Estimates for ideal, clean interfaces

compound	method	remark	work of separation [J/m²]
NiGe(210) (MnP structure)/CuPd(110) interface	ML-r2SCAN+rVV10	this method has passed no lab check, and failed one on pairs that react	2.96
bcc Na(110)/cubic ZrMo₂(110) interface	ML-r2SCAN+rVV10	-	1.29
fcc Cu(100)/hexagonal NbSe₂(0001) interface	ML-r2SCAN+rVV10	-	1.62
spinel Mg₂GeO₄(111)/rhombohedral CaPtF₆(011̄2) interface	ML-r2SCAN+rVV10	-	1.44
hexagonal La₁₀Si₈O₃(101̄0)/bcc Ta(100) interface	ML-r2SCAN+rVV10	-	2.79
cubic ZrIr₃(100)/tetragonal ZrAl₃(001) interface	ML-r2SCAN+rVV10	-	7.06
trigonal Co₂AlSi₂(0001)/orthorhombic YGe(010) interface	ML-r2SCAN+rVV10	-	2.26
orthorhombic Fe₃Al₂Si₄(010)/pyrite-type PdAs₂(110) interface	ML-r2SCAN+rVV10	-	2.51
Fm-3m Rh(111) on Imma Ca3GeO(121)	ML-r2SCAN+rVV10	this method failed a lab check: work of separation	1.88
rhombohedral PdCoO₂(011̄2)/tetragonal RbN₃(100) interface	ML-r2SCAN+rVV10	this method failed a lab check: work of separation	0.8
body-centered tetragonal In(001)/cubic LiBr(100) interface	ML-r2SCAN+rVV10	this method failed a lab check: work of separation	0.28
L12 VIr₃(110)/rhombohedral RbLaS₂(0001) interface	ML-r2SCAN+rVV10	this method failed a lab check: work of separation	0.42